Properties predicted by machine learning for known or invented materials

With ML-r2SCAN+rVV10, we obtain for C12H8N2Se4S2 in C2/c a hole effective mass mp* of 3.8 mₑ.

With ML-r2SCAN meta-GGA, we obtain for the Zr2Ga/Si(100) contact, with Mg segregated at the interface a specific interfacial energy of -0.01 J m-2.

Calculations on ZnAl2Se4(100) contacted by WN(0001) with ML-r2SCAN+rVV10 with HSE06 band edges (remark: this method failed a lab check) yield an electron injection barrier of 1.97 eV.

Calculations on Ac2TeSe in R-3m with ML-HSE06 hybrid DFT yield a predicted bandgap energy of 0.00 eV.

Calculations on RhMgY4 in F-43m with ML-r2SCAN meta-GGA yield a predicted bandgap energy of 0.00 eV.

With ML-r2SCAN+rVV10, we obtain for FeIn36Te18Se17 in P3m1 an E_form of -0.48 eV atom⁻¹.

Calculations on AlIrFe2 in F-43m with ML-r2SCAN meta-GGA yield a Drude plasma frequency of 5.51 eV.

With ML-r2SCAN+U+rVV10, we obtain for åkermanite-type MnBa2Ge2O7 a G of 31.5 GPa.

With ML-r2SCAN+rVV10, we obtain for the Mo(100)–1L WSSe (S side down) interface an unrelaxed separation energy per unit area of 1.97 J m-2.

With ML-r2SCAN+U, we obtain for Mo3TiY2LiO11 in Cmcm a predicted bandgap energy of 1.12 eV.

With ML-r2SCAN+rVV10, we obtain for amorphous Si56Y18Mg19B7 oxide (remark: a learned potential made the glass) an energy of formation of -3.12 eV atom⁻¹.

Calculations on Ni3Fe in Cmmm with ML-r2SCAN meta-GGA yield an electron-phonon resistivity at 300 K of 2.46 uOhm cm.